Estimated by a model fitted to DFT

| crystal | theory | remark | work of separation W_sep [J/m²] |
|---|---|---|---|
| Hf(10-11)/CoPt(101) junction | estimated r2SCAN+rVV10 | - | 4.8 |
| Fe(100)/Mg2V2O7(001) junction | estimated r2SCAN+rVV10 | this method failed a lab check: work of separation | 1.4 |
| Re(0001)/SrNbO3(010) junction | estimated r2SCAN+rVV10 | - | 2.6 |
| Fe3Si(111)/ScSb(100) junction | estimated r2SCAN+rVV10 | - | 2.1 |
| SnS2(0001)/Cu2ZnSiS4(010) junction | estimated r2SCAN+rVV10 | - | 0.4 |
| Pmmn Cu3Al(001) on Fm-3m NdSe(100) | estimated r2SCAN+rVV10 | - | 1.7 |
| I41/amd YSi2(101) on Pnma Cr3C2(001) | estimated r2SCAN+rVV10 | - | 3.4 |
| SrHCl(001)/Nb2Se9(001) junction | estimated r2SCAN+rVV10 | - | 0.3 |
| Pd3S(110)/ScPtSb(100) junction | estimated r2SCAN+rVV10 | this method failed a lab check: work of separation | 2.6 |
| Zr3O(0001)/Na2Te(110) junction | estimated r2SCAN+rVV10 | this method failed a lab check: work of separation | 1.1 |
| Ti5Si3(10-11)/Ag2BaSnS4(100) junction | estimated r2SCAN+rVV10 | this method failed a lab check: work of separation | 2.4 |
| CuSe2(010)/Nb2O5(100) junction | estimated r2SCAN+rVV10 | this method failed a lab check: work of separation | 0.4 |